# Output of a DFT surrogate for materials that may not exist

an ML model of a learned potential gives amorphous Sb16Si15Se69 a density ρ of 4.15 g cm⁻³.
an ML model of a learned potential predicts that As-Se-Si-Te glass (24 at.% Se, 9 at.% Si and 9 at.% Te, balance As) has a density ρ of 4.28 g cm⁻³.
an ML model of a learned potential gives Te-Ga-Se-Si glass (17 at.% Ga, 15 at.% Se and 4 at.% Si, balance Te) a density ρ of 5.18 g cm⁻³.
an ML model of a learned potential gives Se-S-Ge glass (37 at.% S and 20 at.% Ge, balance Se) a density ρ of 3.18 g cm⁻³.
an ML model of a learned potential gives amorphous Al53Sr26Ta15As6 oxide a density ρ of 4.30 g cm⁻³.
an ML model of a learned potential gives tantalum aluminum silicon oxide glass (Ta0.42Al0.41Si0.17O2.005) a density ρ of 4.79 g cm⁻³.
an ML model of a learned potential gives Al22.4Si15.8Y3.3O35.1N23.4 glass a density ρ of 3.12 g cm⁻³.
an ML model of a learned potential predicts that Se-As-Ge glass (28 at.% As and 7 at.% Ge, balance Se) has a density ρ of 4.15 g cm⁻³.